Estimates for ideal, clean interfaces

| Formula | Functional | Remark | Work of separation [J/m²] |
|---|---|---|---|
| CuCl(110) on Rh₂O₃(001) | ML-estimated r²SCAN+rVV10 | - | 1.1 |
| LaPt₂(110) on LiO(112̄0) | ML-estimated r²SCAN+rVV10 | this method failed a lab check: work of separation | 3.68 |
| SrHg(110) on VIr₃(100) | ML-estimated r²SCAN+rVV10 | - | 2.82 |
| ZrTe₃(001) on GaSb(100) | ML-estimated r²SCAN+rVV10 | this method failed a lab check: work of separation | 0.39 |